compound & space group & theory & remark & result \\
\hline
V(110) on Si-ended Ti3SiC2(0001) (312 MAX structure) & - & ML-r2SCAN+rVV10 & this method failed a lab check & interfacial work of adhesion (bounded above by 2γ of the metal) 5.1 J/m^2 \\
Au2PdAl & P4mm & ML-DFT-r2SCAN & - & C66 45.1 GPa \\
Cr2Si3Pt3S12 & P-3m1 & ML-DFT-r2SCAN & - & ΘD 254 K \\
FeMgLa2O6 & P-1 & ML-r2SCAN+U shifted to the HSE06 gap & - & predicted optical absorption onset relative to Eg 0.261 eV \\
CoNiTaTi & F-43m & ML-DFT-r2SCAN & - & root-mean-square Fermi velocity 2.91 ×10⁵ m/s \\
Y2BaSe4 & R-3 & ML-r2SCAN+rVV10 & - & effective mass of holes in the c direction 1.08 m0 \\
Bi4Ag3F24 & I-43d & ML-DFT-r2SCAN & - & bulk modulus B 28 GPa \\
ZrHgO3 & R-3 & ML-r2SCAN + spin-orbit coupling & - & CB spin splitting 0.0 meV \\